Output of a DFT surrogate (not simulated directly)

ML-PBEsol run on MoRhH4 (space group Pmmn) finished: ρ(300 K) = 19.6 uOhm cm